Neural-network predictions for known or invented materials (not calculations):

[ML-r²SCAN+rVV10] C10H14CdN4O4 (P-1): effective hole mass = 9 m_0
[ML-r²SCAN+U] HfV6Ga6O24 (P2_1/c): effective hole mass = 13 m_0
[ML-DFT-r2SCAN] BaZnHg2Se2S2 (C2/c): effective hole mass = 0.9 m_0
[ML-r²SCAN+U+rVV10] TlFeHI6 (P1): effective hole mass = 1.6 m_0
[ML-r²SCAN+rVV10] CsLiMnS2 (I-4m2): effective hole mass = 2.6 m_0
[ML-r²SCAN+rVV10] C11H14AuCl4NOS (P-1): effective hole mass = 7 m_0
[ML-r²SCAN+U] CuBe4CoO6 (P2_1): effective hole mass = 8 m_0
[ML-r²SCAN+rVV10] SrCa2In6Te8Se4 (P-1): effective hole mass = 1.0 m_0
[ML-r²SCAN+U+rVV10] TlMnSbCl6 (P312): effective hole mass = 2.4 m_0
[ML-r²SCAN+rVV10] CsKCl2 (R-3m): effective hole mass = 4 m_0
[ML-DFT-r2SCAN] Cs4V2O7 (C2/m): effective hole mass = 11 m_0
[ML-r²SCAN+rVV10] ThTiCr4O16 (I-4): effective hole mass = 11 m_0
[ML-DFT-r2SCAN] ordered NaIn0.5Ga0.5Sn2 (I-42d): effective hole mass = 0.25 m_0
[ML-r²SCAN+rVV10] ZnBrCl (Cmmm): effective hole mass = 1.5 m_0
[ML-r²SCAN+rVV10] ordered Cs1.5Rb1.5Ag3N2 (R-3m): effective hole mass = 1.7 m_0
[ML-r²SCAN+rVV10] C10H12O2 (P-1): effective hole mass = 6 m_0
[ML-HSE06 with spin-orbit coupling where it matters, averaged at 300 K, over all directions] Sr3N2 (Ia-3): average hole effective mass (HSE06) = 5 m_0
[ML-r²SCAN+rVV10] C9H4ITmN2O8 (P-1): effective hole mass = 10 m_0
[ML-DFT-r2SCAN] Na3PtSc3O8 (R-3m): effective hole mass = 2.6 m_0
[ML-r²SCAN+rVV10] C16H14N4S2 (Pc): effective hole mass = 7 m_0
[ML-r²SCAN+U+rVV10] Rh(NH3)4(NSe2)2 (P21/c): effective hole mass = 4 m_0
[ML-DFT-r2SCAN] Ba3NaAl2H13 (C2/c): effective hole mass = 1.8 m_0
[ML-DFT-r2SCAN] NaGa(PO4)F (C2/c): effective hole mass = 4 m_0
[ML-DFT-r2SCAN] Ca4SnN4 (Pc): effective hole mass = 4 m_0